Estimates for ideal, clean interfaces

crystal, functional, remark, interfacial work of separation [J/m2]
Cr3Si(111) on top of AlTi4N3(0001), ML-predicted r2SCAN+rVV10, -, 4.94
ScPd3(111) on top of NaCl(100), ML-predicted r2SCAN+rVV10, this method failed a lab check: work of separation, 0.59
Na(110) on top of K2Se(111), ML-predicted r2SCAN+rVV10, this method failed a lab check: work of separation, 0.18
MgSiN2(120) on top of InI(001), ML-predicted r2SCAN+rVV10, -, 0.82
CoAl(110) on top of MgAu(111), ML-predicted r2SCAN+rVV10, -, 2.5
Pt2Si(101) on top of Ni2In3(10-10), ML-predicted r2SCAN+rVV10, -, 2.62
LaMg(100) on top of BP(110), ML-predicted r2SCAN+rVV10, this method failed a lab check: work of separation, 2.33
Ir(100) on top of CuAu(101), ML-predicted r2SCAN+rVV10, -, 3.87